Properties predicted by machine learning for real and hypothetical materials (not calculations).

When CaFeSn2F8 (P-1) is calculated with ML-r²SCAN+U, the K0 is 36.1 GPa.